InGa7As8 (space group F-43m), Sn on In's site | ML-HSE06 hybrid DFT (remark: further charges may be stable) | ε(+/0) − E_v: 1.08 eV
NaAlO2 (sodium aluminum dioxide) (space group Fd-3m, #227) | ML-GW (G0W0@r2SCAN) | predicted band gap: 6.70 eV
BaY2S4 (space group P4/nbm, #125) | ML-HSE06 hybrid DFT | predicted band gap: 2.31 eV
Y2Ni2Pd15 (space group R-3m, #166) | ML-r2SCAN meta-GGA | plasma frequency: 3.05 eV
α-FeSi2 on AlP(110) | ML-r2SCAN with HSE06 band edges (remark: this method failed a lab check) | Φ_Bn: 0.67 eV
solid solution of sulfur in nickel at a temperature of 800 K | ML-r2SCAN meta-GGA | grain boundary segregation free energy: -1.20 eV
tetragonal TiAlN2(001) [rock salt (100)] on top of Yb2SiO5(11-1) [C2/c] | ML-r2SCAN+rVV10 with HSE06 band edges (remark: this method failed a lab check) | Φ_Bn: 1.10 eV
amorphous Se61La39 oxide | ML-r2SCAN meta-GGA (remark: a learned potential made the glass) | predicted band gap E_g including band-tail states: 3.40 eV
Ca2Al10Zn3Ge5N20 (space group Pnma, #62) | ML-r2SCAN meta-GGA | static relative permittivity: 11.4
Immm Rb2PtS2(001) on Pm-3m SrZrO3(110) | ML-r2SCAN+rVV10 with HSE06 band edges | valence band offset (Rb2PtS2 relative to SrZrO3): 3.52 eV
Ir (iridium) (space group Fm-3m, #225), dilute Se impurity | ML-r2SCAN meta-GGA | ΔH_sol (elemental solute reference): 2.83 eV
CaSi3C2S2N6 (space group C2/c) | ML-r2SCAN meta-GGA | heat of formation: -0.81 eV/atom
Ho3Ni13Be2 (space group P6/mmm, #191) | ML-r2SCAN meta-GGA | shear modulus: 80 GPa
K2GdWO4(PO4) (space group Ibca, #73) | ML-r2SCAN, quasi-harmonic to first order | r2SCAN-calculated average linear thermal expansivity at room temperature: 13.3 10⁻⁶/K
LuGaO3 (space group C2/c, #15) | ML-PBE0 | static relative permittivity: 11.6
CsSr2Ca2Cr2As4P (space group P-3m1, #164) | ML-r2SCAN meta-GGA | predicted band gap: 0.00 eV
interface between titanium aluminide (101) and lead fluoride (110) | ML-r2SCAN+rVV10 with HSE06 band edges | Φ_Bn: 2.00 eV
Sr2DyTaMo2O12 (space group P-1, #2) | ML-r2SCAN meta-GGA (remark: 4f levels left out) | predicted band gap: 3.85 eV
ZnS0.6875Te0.3125/gallium arsenide (substrate: Hg0.25Cd0.75S(001)) | ML-HSE06 with spin–orbit coupling (remark: this method failed a lab check) | conduction band offset (GaAs relative to ZnS0.6875Te0.3125): -0.37 eV
Tl3HgNiTa3O14 (space group C2/c, #15) | ML-r2SCAN meta-GGA | r2SCAN electronic dielectric constant: 6.56
ordered BeGeAs1.5P0.5 (space group C2, #5), O on the As site | ML-HSE06 hybrid DFT (remark: further charges may be stable) | ε(+/0) − E_v: 0.15 eV
La2NiSi3 (space group Fmmm, #69) | ML-r2SCAN meta-GGA | predicted band gap: 0.00 eV
interface between iron(110) and Hf-terminated hafnium diboride (0001) | ML-r2SCAN+rVV10 (remark: this method failed a lab check) | work of separation W_sep: 4.84 J m⁻²
Ti(0001) on TiO2(110) (rutile structure) | ML-r2SCAN+rVV10 with HSE06 band edges | Φ_Bn: 0.26 eV